1. triclinic Sm7Hf3NiAg7S20 (P-1): ML-r²SCAN (remark: 4f levels left out) estimated minimum direct band gap 0.9 eV
2. triclinic C24H30N8O6W2 (P-1): ML-HSE estimated minimum direct band gap 2.7 eV
3. triclinic La2PtO5 (P-1): ML-PBE0 estimated minimum direct band gap 3.4 eV
4. orthorhombic Fr2YReN4 (Pmn21): ML-r²SCAN estimated minimum direct band gap 2.5 eV
5. trigonal BaPSbO6 (P-31c): ML-r²SCAN estimated minimum direct band gap 4.4 eV
6. Cs4AuI3 (P4/mmm): ML-HSE estimated minimum direct band gap 3.8 eV
7. cubic Fr2NaRhF6 (Fm-3m): ML-r²SCAN estimated minimum direct band gap 2.5 eV
8. tetragonal Fr3LiTe2 (P-4m2): ML-HSE estimated minimum direct band gap 2.3 eV
9. monoclinic GaWS3 (C2/m): ML-HSE estimated minimum direct band gap 1.3 eV
10. monoclinic C12H24MnN18O10 (P21): ML-HSE estimated minimum direct band gap 3.6 eV
11. hexagonal BaMn2Rh4O11 (P63/mmc): ML-r2SCAN+U estimated minimum direct band gap 0.6 eV
12. orthorhombic FeVSe3(SeH) (Pmc21): ML-r2SCAN+U estimated minimum direct band gap 0.5 eV
13. LiHfScTiS6 (P-31m): ML-HSE estimated minimum direct band gap 1.9 eV
14. monoclinic NaCu2VO4 (C2/c): ML-r²SCAN estimated minimum direct band gap 1.4 eV
15. Ba8Ga3Ag3Bi5At13 (C2221): ML-r²SCAN estimated minimum direct band gap 0.9 eV
16. AgSnAsSe3 (Cc): ML-r²SCAN estimated minimum direct band gap 1.0 eV
17. Ba2MoO5 (Pna21): ML-GGA-PBEsol estimated minimum direct band gap 2.5 eV
18. MgO2 (C2/c): ML-HSE estimated minimum direct band gap 6.0 eV
19. AgZnRhCl6 (P-31c): ML-r²SCAN estimated minimum direct band gap 1.8 eV
20. Y5Tl15P10S12O18 (P-1): ML-r²SCAN estimated minimum direct band gap 2.2 eV
21. monoclinic Gd2TlCr4HgO16 (P21): ML-r2SCAN+U estimated minimum direct band gap 0.6 eV
22. tetragonal AgZn2GaTe4 (I-42m): ML-HSE06+D3 estimated minimum direct band gap 1.7 eV
23. orthorhombic Ta4ZnSn4O15 (I212121): ML-HSE estimated minimum direct band gap 2.8 eV
24. monoclinic C6H4Br2 (P21/c): ML-r2SCAN+rVV10 estimated minimum direct band gap 3.9 eV
25. monoclinic NaZn3Se3 (C2): ML-r²SCAN estimated minimum direct band gap 1.5 eV
26. rhombohedral GePN3 (R-3c): ML-r2SCAN+rVV10 estimated minimum direct band gap 3.3 eV
27. orthorhombic PbBeO2 (Pbca): ML-HSE estimated minimum direct band gap 3.7 eV
28. monoclinic CuGaSSiO4 (C2/c): ML-r²SCAN estimated minimum direct band gap 2.0 eV
29. orthorhombic CrV2O2F4 (Pmn21): ML-r2SCAN+U estimated minimum direct band gap 0.7 eV
30. tetragonal Sr2Zr6BF17 (I4/m): ML-HSE estimated minimum direct band gap 2.0 eV
31. monoclinic C10H12AlN2O8S2 (C2/c): ML-r2SCAN+rVV10 estimated minimum direct band gap 3.4 eV
32. monoclinic NaTl2VCl6 (C2/m): ML-r2SCAN+U estimated minimum direct band gap 1.6 eV